These calculated values have been blurred a little, so none is exact.

[approximate HSE06] The metastable E_c − ε(1+/0) for La on Hf's site next to Si on Hf's site in monoclinic HfO2 (P21/c) is about 5.17 eV.
In approximate PBE0, the pairing energy (V_N^• + H_i′ -> (V_N-H_i)^×, > 0 is attractive) associated with a complex of an interstitial hydrogen atom and a nitrogen-site vacancy in h-BN (P63/mmc) is 3.3 eV.
The approximate r2SCAN (Ansatz, relaxing) functional places the segregation energy normalized by the number of defects for a Σ3(112) grain boundary in Cu with C in hole 1 and S for its roomy atom and its tight atom taken out at -1.02 eV.
[approximate r2SCAN+rVV10 with HSE06 band edges] The Φ_Bn for ZrSi(111) [Cmcm]/Se(10-10) [P3121] (remark: this method failed a lab check: a barrier's change between two metals on one substrate) is about 1.3 eV.
For the pairing energy (neutral pair from neutral constituents, > 0 is attractive) for a complex of a strontium-site vacancy and lanthanum on the strontium site in tetragonal SrTiO3 (remark: sensitive to the host's soft mode; the perfect host can distort, which the reference lacks; the host may rearrange around v_Sr(0)), the approximate HSE06 value is about 2.2 eV.
For a system consisting of a complex of an oxygen self-interstitial and an interstitial hydrogen atom in β-Ga2O3, the approximate HSE06 E_c − ε(1+/1-) is about 1.72 eV.
